Estimated by a model fitted to DFT

Within surrogate HSE06, one Mo atom in place of a host Hf atom and an interstitial Fe atom side by side in monoclinic HfO2 [P21/c] (remark: shallow levels aren't counted) is found to have a transition level above valence band (+5/+4) of 1.26 eV.